ML estimates for possibly hypothetical materials (not calculations)

GaAs/InxAl1−xAs (x = 0.5625), (110) orientation, at the in-plane lattice constant of In0.25Al0.75As by ML-HSE06 + SOC (remark: this method failed a lab check) → hole barrier from the first layer into the second 0.2 eV
AlAs0.375P0.625/Zn0.1875Mg0.8125S0.5625Se0.4375 on Zn0.3125Mg0.6875Se(001) by ML-HSE06 + SOC (remark: this method failed a lab check) → hole barrier from the first layer into the second 1.4 eV